Estimated by a model fitted to DFT

## monoclinic HfO2, iodine atom occupying an oxygen site beside boron in place of one hafnium atom
ML-estimated HSE06 results
remark: shallow levels aren't counted
thermodynamic +6/+4 level above the valence band: 0.53 eV